The following values are all machine-learning estimates of the named functional's results, rather than calculations or measurements. Some random noise has been added.

The ML-HSE binding energy Eb for neutral pair from neutral constituents (positive means attraction) for a Cl atom occupying a Se lattice site paired with a Fe atom occupying a W lattice site in 2H-tungsten diselenide (P6₃/mmc, hexagonal) is 1.7 eV.
In this work, the binding energy (positive if they attract) (between neutral defects) for a S–C defect pair ($\mathrm{S_{O}}$–$\mathrm{C_{i}}$) in rhombohedral lanthanum aluminium oxide (R-3c) at the ML-HSE level is about 0.5 eV.
The ML-HSE data give the binding energy (positive if they attract) (between neutral defects) for Al on Zn's site next to As on O's site in wurtzite ZnO (P63mc) as 1.20 eV.
For a nearest-neighbor Wᵢ–Nᵢ pair in zinc-blende ZnS, the ML-HSE binding energy (positive if they attract) (between neutral defects) is 5.0 eV.
In ML-HSE, the binding energy (positive if they attract) (between neutral defects) associated with the bromine-nickel pair (Br_O–Niᵢ) in magnesium oxide is 0.81 eV.
With exchange and correlation described by ML-HSE, the binding energy (positive if they attract) (between neutral defects) for Te(N)-V(N) in alpha-gallium(III) nitride is about 1.4 eV.
ML-HSE | the Ag_{Ga}-Mg_{Ga} associate in zinc-blende GaP | complex binding energy (energy released on pairing) for neutral defects | about 1.0 eV
